However they are worded, all statements below give machine-learned estimates of the named method's results, not calculations or measurements. Some random noise has been added.

Entry for bulk 2H-WS2 with a single N atom replacing S sitting right next to interstitial Cr (remark: all defects neutral): ML-predicted HSE06 defect-pair binding energy = 3.06 eV.
The ML-predicted HSE06 prediction for the neutral-state binding energy of a complex of the N_i defect and an interstitial H atom at nearest-neighbour separation in cubic BN is about 4.1 eV.
The ML-predicted HSE06 result for the pair binding energy of SiO2 containing Zr substituting for Si and Ag occupying one Si site as nearest neighbours (remark: all defects neutral) is 0.5 eV.
The ML-predicted HSE06 result for the binding energy (energy released when two neutral defects form a neutral pair) of the Ta adatom paired with one Al atom in place of a host Mo atom at nearest-neighbour distance in monolayer MoS2 is 1.99 eV.
ML-predicted HSE06 puts the pair stabilization energy (energy saved by combining two neutral defects into a neutral complex) for a complex of W at an interstitial site and one N atom in an interstitial position at nearest-neighbour separation in hafnon, HfSiO4 at about 5.87 eV.
Turning to a pair of adjacent defects in cuprite Cu2O comprising an extra Cl atom between lattice sites and C at a site normally held by O (remark: all defects neutral), the ML-predicted HSE06 defect-pair binding energy amounts to about 0.4 eV.
The ML-predicted HSE06 prediction for the binding energy of ZnS with a single N interstitial sitting right next to interstitial Al (remark: all defects neutral) is about 5.1 eV.
The predicted binding energy (neutral pair relative to its separate neutral parts, positive if bound) for the first-neighbour pair formed by Sc occupying one Cu site and a single H interstitial in cuprite Cu2O, using ML-predicted HSE06, is 1.6 eV.
The short answer is that the ML-predicted HSE06 pair binding energy (energy of the isolated neutral defects minus that of the neutral pair) for a complex of vanadium substituting for Te and the Li adatom at nearest-neighbour separation in monolayer MoTe2 is about 1.3 eV.
Method: ML-predicted HSE06; property: pairwise binding energy; structure: one Co atom in an interstitial position taken up by an empty As lattice site in BAs (F-43m) (remark: all defects neutral); value: 4.7 eV.
